Estimates, from a fitted model

Columns: ML-estimated formation energy [eV/atom]; ML-estimated Debye temperature [kelvin]
KNa₃O₂: -1.40 430
Yb3Fe2As3P2: -0.98 260
NaH₂IO: -1.20 190
BaAlTiO₄F: -3.51 460
Al₆Co₃Si₂O₁₆: -2.91 740
Cl₆LuSc: -2.48 200
RbCl₃: -1.16 150
Cs₄CdF₆: -2.79 170
Al₂Pd: -0.65 360
K₃AlH₆: -0.32 380
RbFe₂Cl₇: -1.32 180
Nd4SnO8: -3.37 400
CsBrO₂H₂ (Pca2₁, orthorhombic): -1.05 150
Rh₃Ge: -0.36 340
LiHgAsO₄: -1.47 280
GeHClO: -1.03 210
H₃Ga: 0.17 260
CeSn₂O₆: -2.53 450
SbSr: -1.07 210
Li₂SO₃: -2.01 460
TiSO (P3̄m1, trigonal): -2.32 420
MgAgN: -0.29 370
Cr₅C₃: -0.17 760
ScSn₂.₉₁In₀.₀₉: -0.45 230